Estimates, from a fitted model

# ML-estimated C12 [GPa]; ML-estimated heat conductivity [W/(m K)]
ordered Cs2SbBr0.5Cl4.5 is 9 0.308
SrLi4Ge3F18 is 23 1.63
Gd2InN3 is 100 5.2
Ca0.995Bi0.005F2.005 is 45 8.8
Al0.72H0.08Co6.32W0.88 (Pm-3m) is 170 21.3
Ba3Al2Ge3O12 is 63 2.87
Mg0.22Na2.78O4 is 29 2.34
Ni0.9977Yb0.0023 (Fm-3m) is 150 164
O7Y2Zr2 is 100 2.21
Mg0.98Ga0.02 is 25 99
CrMnCoSi is 160 8.8
Al0.8Co5.688Fe0.632W0.88 (No. 221) is 170 18.3
K2Sb3F11 is 14 0.92
CrNi is 130 49.3
Cs6RbPd3I19 is 10 0.51
HoMn2B2N is 100 8.5
MnNi2 is 120 50.0
SrTe0.06S0.94 is 21 5.8
FeNb2Pb3O9 is 80 1.30
Tb3Dy2Sb5 is 24 11.7
TbAlCo is 49 9.8
MgCo2B2N is 130 18.2
AgI0.81F0.19 is 28 0.195
Te0.92Se0.08 is 9 1.20